amorphous Ni50Al38Si12 oxide
functional: ML-r²SCAN with HSE06's shift
remark: a learned potential made the glass; this method failed a lab check
estimated Tauc gap: 4.5 eV

amorphous Al50P30Ti20 oxide
functional: ML-r²SCAN with HSE06's shift
remark: a learned potential made the glass; this method failed a lab check
estimated Tauc gap: 4.4 eV

amorphous Te52Ge25Si23
functional: ML-r²SCAN with HSE06's shift
remark: a learned potential made the glass; this method failed a lab check
estimated Tauc gap: 0.8 eV

amorphous Al2O3-MgO (26.1 mol% MgO, balance Al2O3)
functional: ML-r²SCAN with HSE06's shift
remark: a learned potential made the glass; this method failed a lab check
estimated Tauc gap: 5.3 eV

amorphous Si0.59Ca0.41O0.56N0.69
functional: ML-r²SCAN with HSE06's shift
remark: a learned potential made the glass; this method failed a lab check
estimated Tauc gap: 4.7 eV

amorphous Ga2O3-WO3-La2O3-ZnO (molar ratio 26.1:36.6:14.8:22.5)
functional: ML-r²SCAN with HSE06's shift
remark: a learned potential made the glass; this method failed a lab check
estimated Tauc gap: 4.3 eV

amorphous HfO2-SrO-Nb2O5 (molar ratio 62.2:35.7:2)
functional: ML-r²SCAN with HSE06's shift
remark: a learned potential made the glass; this method failed a lab check
estimated Tauc gap: 5.1 eV

amorphous Se46Ge41La13
functional: ML-r²SCAN with HSE06's shift
remark: a learned potential made the glass; this method failed a lab check
estimated Tauc gap: 1.0 eV

amorphous Al60Si40 oxynitride with 45% N
functional: ML-r²SCAN with HSE06's shift
remark: a learned potential made the glass; this method failed a lab check
estimated Tauc gap: 4.9 eV

amorphous TiO2-HfO2 (43 mol% HfO2, balance TiO2)
functional: ML-r²SCAN with HSE06's shift
remark: a learned potential made the glass; this method failed a lab check
estimated Tauc gap: 4.1 eV

amorphous Se68S16Sb16
functional: ML-r²SCAN with HSE06's shift
remark: a learned potential made the glass; this method failed a lab check
estimated Tauc gap: 1.4 eV

amorphous As21Ga26S53
functional: ML-r²SCAN with HSE06's shift
remark: a learned potential made the glass; this method failed a lab check
estimated Tauc gap: 2.0 eV

amorphous Si84La16 oxynitride with 43% N
functional: ML-r²SCAN with HSE06's shift
remark: a learned potential made the glass; this method failed a lab check
estimated Tauc gap: 5.0 eV

amorphous ZrO2-La2O3-HfO2 (molar ratio 57.9:25.8:16.4)
functional: ML-r²SCAN with HSE06's shift
remark: a learned potential made the glass; this method failed a lab check
estimated Tauc gap: 5.2 eV

amorphous Li2O-SiO2-Y2O3 (molar ratio 31.4:57.1:11.4)
functional: ML-r²SCAN with HSE06's shift
remark: a learned potential made the glass; this method failed a lab check
estimated Tauc gap: 6.4 eV

amorphous Ge29Sb26Te45
functional: ML-r²SCAN with HSE06's shift
remark: a learned potential made the glass; this method failed a lab check
estimated Tauc gap: 0.4 eV

amorphous Sb48Ge30S22
functional: ML-r²SCAN with HSE06's shift
remark: a learned potential made the glass; this method failed a lab check
estimated Tauc gap: 0.3 eV

amorphous In73Ta27 oxide
functional: ML-r²SCAN with HSE06's shift
remark: a learned potential made the glass; this method failed a lab check
estimated Tauc gap: 3.3 eV

amorphous Ge21In27Se26S26
functional: ML-r²SCAN with HSE06's shift
remark: a learned potential made the glass; this method failed a lab check
estimated Tauc gap: 0.9 eV

amorphous Hf57La39Mo4 oxide
functional: ML-r²SCAN with HSE06's shift
remark: a learned potential made the glass; this method failed a lab check
estimated Tauc gap: 4.5 eV

amorphous MgO-SiO2-Nb2O5 (molar ratio 49:46.9:4.2)
functional: ML-r²SCAN with HSE06's shift
remark: a learned potential made the glass; this method failed a lab check
estimated Tauc gap: 4.9 eV

amorphous Si0.5Sn0.36La0.14O1.22N0.47
functional: ML-r²SCAN with HSE06's shift
remark: a learned potential made the glass; this method failed a lab check
estimated Tauc gap: 3.5 eV

amorphous Y0.58Si0.27B0.15O0.65N0.65
functional: ML-r²SCAN with HSE06's shift
remark: a learned potential made the glass; this method failed a lab check
estimated Tauc gap: 3.9 eV

amorphous Al45Zr22Ba20La13 oxide
functional: ML-r²SCAN with HSE06's shift
remark: a learned potential made the glass; this method failed a lab check
estimated Tauc gap: 5.5 eV

amorphous PbO-TiO2-Nb2O5-SiO2 (molar ratio 52.2:25:8.7:14.1)
functional: ML-r²SCAN with HSE06's shift
remark: a learned potential made the glass; this method failed a lab check
estimated Tauc gap: 3.7 eV

amorphous Si52Mg32Ca16 oxynitride with 24% N
functional: ML-r²SCAN with HSE06's shift
remark: a learned potential made the glass; this method failed a lab check
estimated Tauc gap: 5.2 eV

amorphous HfO2-La2O3-Sc2O3 (molar ratio 70.1:16.9:13)
functional: ML-r²SCAN with HSE06's shift
remark: a learned potential made the glass; this method failed a lab check
estimated Tauc gap: 5.5 eV

amorphous HfO2-BaO-SiO2 (molar ratio 65:18:17)
functional: ML-r²SCAN with HSE06's shift
remark: a learned potential made the glass; this method failed a lab check
estimated Tauc gap: 5.7 eV

amorphous Te47S27Ge26
functional: ML-r²SCAN with HSE06's shift
remark: a learned potential made the glass; this method failed a lab check
estimated Tauc gap: 0.8 eV

amorphous Bi2O3-Nb2O5-ZrO2 (molar ratio 50:25.4:24.6)
functional: ML-r²SCAN with HSE06's shift
remark: a learned potential made the glass; this method failed a lab check
estimated Tauc gap: 3.6 eV

amorphous Si0.6Al0.21Zr0.1B0.09O1.35N0.34
functional: ML-r²SCAN with HSE06's shift
remark: a learned potential made the glass; this method failed a lab check
estimated Tauc gap: 4.7 eV

amorphous Ga27Se73
functional: ML-r²SCAN with HSE06's shift
remark: a learned potential made the glass; this method failed a lab check
estimated Tauc gap: 1.4 eV